Machine-learning estimates, not calculations

{"formula": "Pd₂Ge (101̄0) [P6̄2m] grown on Ba₂PbO₄ (001) [I4/mmm]", "xc": "surrogate r2SCAN+rVV10", "remark": "this method failed a lab check: work of separation", "work of interfacial separation [J/m²]": 1.27}
{"formula": "Nb (110)/SrMoO₄ (112)", "xc": "surrogate r2SCAN+rVV10", "remark": "this method failed a lab check: a work of adhesion's change between two substrates", "work of separation (WoS) [J/m²]": 1.7}